BeAgAsS₃ [Cm] by ML-r²SCAN -> frequency of the highest polar LO mode 604 cm^-1
CeLiNaS₃ [P2/c] by ML-r2SCAN+rVV10 and r2SCAN -> frequency of the highest polar LO mode 365 cm^-1